* Ru(101̄0)/ML SnS junction: ML-r2SCAN+rVV10 with HSE06 band edges (remark: this method failed a lab check) barrier height ΦBn 0.50 eV
* NiSi₂(110)/ML α-In₂Se₃ (octahedral In down) junction: ML-r2SCAN+rVV10 with HSE06 band edges (remark: this method failed a lab check) barrier height ΦBn -0.37 eV
* Ag(100)/ML ZrS₂ junction: ML-r2SCAN+rVV10 with HSE06 band edges (remark: this method failed a lab check) barrier height ΦBn 0.31 eV
* monolayer h-BN on Pd(100): ML-r2SCAN+rVV10 with HSE06 band edges (remark: this method failed a lab check) barrier height ΦBn 2.88 eV
* Ru(101̄1)/ML InSe junction: ML-r2SCAN+rVV10 with HSE06 band edges (remark: this method failed a lab check) barrier height ΦBn 0.98 eV
* Ni(111)/ML ZrS₂ junction: ML-r2SCAN+rVV10 with HSE06 band edges (remark: this method failed a lab check) barrier height ΦBn 0.47 eV
* Ru(101̄1)/ML GeS junction: ML-r2SCAN+rVV10 with HSE06 band edges (remark: this method failed a lab check) barrier height ΦBn 0.79 eV
* Mg(101̄0)/ML BiOCl junction: ML-r2SCAN+rVV10 with HSE06 band edges (remark: this method failed a lab check) barrier height ΦBn -0.52 eV
* Ti₃C₂Cl₂/ML BiOCl junction: ML-r2SCAN+rVV10 with HSE06 band edges (remark: this method failed a lab check) barrier height ΦBn -0.02 eV
* Pd(100)/ML MoSe₂ junction: ML-r2SCAN+rVV10 with HSE06 band edges (remark: this method failed a lab check) barrier height ΦBn 0.99 eV
* monolayer PtS2 on AuAl2(111): ML-r2SCAN+rVV10 with HSE06 band edges (remark: this method failed a lab check) barrier height ΦBn 1.02 eV
* HfN(100)/ML TiS₃ junction: ML-r2SCAN+rVV10 with HSE06 band edges (remark: this method failed a lab check) barrier height ΦBn 0.07 eV
* Ag(110)/ML h-BN junction: ML-r2SCAN+rVV10 with HSE06 band edges (remark: this method failed a lab check) barrier height ΦBn 2.31 eV
* monolayer PtSe2 on In(101): ML-r2SCAN+rVV10 with HSE06 band edges (remark: this method failed a lab check) barrier height ΦBn 0.62 eV
* Os(101̄0)/ML PbI₂ junction: ML-r2SCAN+rVV10 with HSE06 band edges (remark: this method failed a lab check) barrier height ΦBn 0.22 eV
* Ti(101̄1)/ML HfS₂ junction: ML-r2SCAN+rVV10 with HSE06 band edges (remark: this method failed a lab check) barrier height ΦBn 0.54 eV
* monolayer arsenene on Bi(01-12): ML-r2SCAN+rVV10 with HSE06 band edges (remark: this method failed a lab check) barrier height ΦBn 0.70 eV
* PdBi₂/ML MoSe₂ junction: ML-r2SCAN+rVV10 with HSE06 band edges (remark: this method failed a lab check) barrier height ΦBn 0.39 eV
* 1T-TaSe₂/ML BiOBr junction: ML-r2SCAN+rVV10 with HSE06 band edges (remark: this method failed a lab check) barrier height ΦBn 0.17 eV
* monolayer HfSe2 on Mo(111): ML-r2SCAN+rVV10 with HSE06 band edges (remark: this method failed a lab check) barrier height ΦBn 0.21 eV
* monolayer ZrS2 on Ag(111): ML-r2SCAN+rVV10 with HSE06 band edges (remark: this method failed a lab check) barrier height ΦBn 0.29 eV
* monolayer MoS2 on Sb(0001): ML-r2SCAN+rVV10 with HSE06 band edges (remark: this method failed a lab check) barrier height ΦBn 0.21 eV
* Ta₂Se/ML BiOBr junction: ML-r2SCAN+rVV10 with HSE06 band edges (remark: this method failed a lab check) barrier height ΦBn -0.41 eV
* TiS₂/ML MoS₂ junction: ML-r2SCAN+rVV10 with HSE06 band edges (remark: this method failed a lab check) barrier height ΦBn 1.61 eV
* Pd(110)/ML PbI₂ junction: ML-r2SCAN+rVV10 with HSE06 band edges (remark: this method failed a lab check) barrier height ΦBn 0.88 eV
* ZrSiSe/ML MoSe₂ junction: ML-r2SCAN+rVV10 with HSE06 band edges (remark: this method failed a lab check) barrier height ΦBn 1.19 eV
* Sn(101)/ML antimonene junction: ML-r2SCAN+rVV10 with HSE06 band edges (remark: this method failed a lab check) barrier height ΦBn 0.74 eV
* CuZn(110)/ML phosphorene junction: ML-r2SCAN+rVV10 with HSE06 band edges (remark: this method failed a lab check) barrier height ΦBn 0.46 eV
* monolayer antimonene on CoSi2(111): ML-r2SCAN+rVV10 with HSE06 band edges (remark: this method failed a lab check) barrier height ΦBn 1.02 eV
* monolayer SnS on Mo(110): ML-r2SCAN+rVV10 with HSE06 band edges (remark: this method failed a lab check) barrier height ΦBn 0.88 eV
* monolayer WSSe (Se side down) on Ag(100): ML-r2SCAN+rVV10 with HSE06 band edges (remark: this method failed a lab check) barrier height ΦBn 0.76 eV
* Mo(100)/ML h-BN junction: ML-r2SCAN+rVV10 with HSE06 band edges (remark: this method failed a lab check) barrier height ΦBn 1.91 eV